CdCaTl2Br6 (R3) by ML-r2SCAN+rVV10 → effective mass of electrons 0.91 m_0
Li5FeF8 (Cmmm) by ML-r2SCAN+U → effective mass of electrons 41 m_0
RbBaBP2O8 (Cc) by ML-r2SCAN meta-GGA → effective mass of electrons 0.53 m_0
NaTa4Tl2BiO14 (P-1) by ML-r2SCAN+rVV10 → effective mass of electrons 0.77 m_0
Ba4OBr6 (P63mc) by ML-r2SCAN+rVV10 → effective mass of electrons 0.50 m_0
Na4CdMgSi4O12 (C2/m) by ML-r2SCAN meta-GGA → effective mass of electrons 0.48 m_0
GaSiAgSe2S2 (I-4) by ML-r2SCAN+rVV10 → effective mass of electrons 0.260 m_0
Na2Li4Ti2NiF15 (P-1) by ML-r2SCAN+U → effective mass of electrons 32 m_0
RbSrP3O9 (P-6c2) by ML-r2SCAN meta-GGA → effective mass of electrons 0.55 m_0
NaCaAs3O9 (P-1) by ML-r2SCAN+rVV10 → effective mass of electrons 0.54 m_0
Mn7Ge3O20 (Cm) by ML-r2SCAN meta-GGA → effective mass of electrons 3.2 m_0
HfZrPd2F16 (P21) by ML-r2SCAN+rVV10 → effective mass of electrons 4.5 m_0
CsLiHfS3 (Cmcm) by ML-r2SCAN meta-GGA → effective mass of electrons 0.63 m_0
AgAlTe2 (P3m1) by ML-r2SCAN, without spin-orbit coupling, over all directions → effective mass of electrons 0.177 m_0
Zn5(SeO3)4Cl2 (I41/a) by ML-r2SCAN+U+rVV10 → effective mass of electrons 2.8 m_0
MgSbO2Br (P21/m) by ML-r2SCAN+rVV10 → effective mass of electrons 0.79 m_0
Na2BiHS4 (P2/m) by ML-r2SCAN+rVV10 → effective mass of electrons 0.36 m_0
Bi3AlS6 (R3m) by ML-r2SCAN+rVV10 → effective mass of electrons 0.34 m_0
Ca7SCl12 (P-1) by ML-r2SCAN+rVV10 → effective mass of electrons 1.14 m_0
Tl3I2BrF6 (Cmcm) by ML-r2SCAN+rVV10 → effective mass of electrons 0.50 m_0
Sr2LuLaO6 (Fdd2) by ML-r2SCAN meta-GGA → effective mass of electrons 1.84 m_0
In2AlAs3 (Cmc21) by ML-r2SCAN+rVV10 → effective mass of electrons 0.077 m_0
BeP2 (P41212) by ML-r2SCAN meta-GGA → effective mass of electrons 0.76 m_0
BaAc2MnS5 (I4/mcm) by ML-r2SCAN+rVV10 → effective mass of electrons 0.59 m_0